Surrogate-model predictions

estimated r2SCAN+rVV10 run on P4/mmm MnPt(001) on Fm-3m SrSe(100) (remark: this method failed a lab check: work of separation) finished: work of separation per unit area = 1.1 J m⁻²
estimated r2SCAN+rVV10 run on hexagonal NbAu2(10-11) on top of A15 W(110) finished: work of separation per unit area = 4.4 J m⁻²
estimated r2SCAN+rVV10 run on hexagonal YSi2(10-10) on top of tetragonal KAlF4(001) (remark: this method failed a lab check: work of separation) finished: work of separation per unit area = 0.1 J m⁻²
estimated r2SCAN+rVV10 run on I-42d AgInS2(101) on F-43m LiAlGe(110) finished: work of separation per unit area = 1.2 J m⁻²
estimated r2SCAN+rVV10 run on Bi(0001)–TiO2-ended SrTiO3(001) (cubic perovskite structure) interface (remark: this method failed a lab check: a work of adhesion's change between two substrates) finished: interface separation energy = 0.4 J m⁻²
estimated r2SCAN+rVV10 run on Pnma SnS(100) on P-4m2 Ga2AsP(100) [zincblende (110)] finished: work of separation per unit area = 0.4 J m⁻²
estimated r2SCAN+rVV10 run on I4/mcm Ir3Si(001) on Fm-3m MgS(100) (remark: this method failed a lab check: work of separation) finished: work of separation per unit area = 1.6 J m⁻²
estimated r2SCAN+rVV10 run on WC-type ZrTe(10-11) on top of orthorhombic Rb2S3(100) (remark: this method failed a lab check: work of separation) finished: work of separation per unit area = 2.1 J m⁻²
estimated r2SCAN+rVV10 run on tetragonal Ta5Ge3(110) on top of CsCl-type TbMg(100) finished: work of separation per unit area = 3.3 J m⁻²
estimated r2SCAN+rVV10 run on Cmcm ZrGe2(010) on Cmcm YGe3(021) finished: work of separation per unit area = 2.1 J m⁻²
estimated r2SCAN+rVV10 run on cubic SrTl(110) on top of orthorhombic BiInO3(010) (remark: this method failed a lab check: work of separation) finished: work of separation per unit area = 1.8 J m⁻²
estimated r2SCAN+rVV10 run on Fe(110)–Si-ended V3Si(111) (A15 structure) interface (remark: this method has passed no lab check, and failed one on pairs that react) finished: interface separation energy = 4.3 J m⁻²
estimated r2SCAN+rVV10 run on anti-ThCr2Si2-type Gd2BiO2(001) on top of rhombohedral Sb(0001) finished: work of separation per unit area = 1.6 J m⁻²
estimated r2SCAN+rVV10 run on hexagonal Ho(10-10) on top of hexagonal CaAgP(10-10) (remark: this method failed a lab check: work of separation) finished: work of separation per unit area = 2.6 J m⁻²
estimated r2SCAN+rVV10 run on monoclinic As2Te3(100) on top of rhombohedral CdCl2(0001) finished: work of separation per unit area = 0.2 J m⁻²
estimated r2SCAN+rVV10 run on tetragonal Ca4As2O(001) on top of MoSi2-type OsAl2(001) finished: work of separation per unit area = 1.1 J m⁻²
estimated r2SCAN+rVV10 run on ζ-Fe2N-type V2C(111) on top of body-centered cubic Ta(100) finished: work of separation per unit area = 4.9 J m⁻²
estimated r2SCAN+rVV10 run on Im-3m V(110) on R-3c Al2O3(01-12) (remark: this method failed a lab check: work of separation) finished: work of separation per unit area = 2.3 J m⁻²
estimated r2SCAN+rVV10 run on TiAl(101)–MoN(10−10) (δ-MoN structure) interface (remark: this method has passed no lab check, and failed one on pairs that react) finished: interface separation energy = 3.4 J m⁻²
estimated r2SCAN+rVV10 run on Pm-3m PrHg(110) on I41/a BaWO4(001) (remark: this method failed a lab check: work of separation) finished: work of separation per unit area = 0.9 J m⁻²
estimated r2SCAN+rVV10 run on P21/c Pt5Se4(001) on I4/mmm HfH2(112) finished: work of separation per unit area = 2.2 J m⁻²
estimated r2SCAN+rVV10 run on P-6m2 MoP(10-10) on Pca21 HfO2(100) (remark: this method failed a lab check: work of separation) finished: work of separation per unit area = 0.9 J m⁻²
estimated r2SCAN+rVV10 run on face-centered cubic Th(111) on top of orthorhombic MoO3(100) (remark: this method failed a lab check: work of separation) finished: work of separation per unit area = 5.1 J m⁻²
estimated r2SCAN+rVV10 run on CsCl-type HoRh(111) on top of cubic InP(111)B (remark: this method failed a lab check: work of separation) finished: work of separation per unit area = 3.2 J m⁻²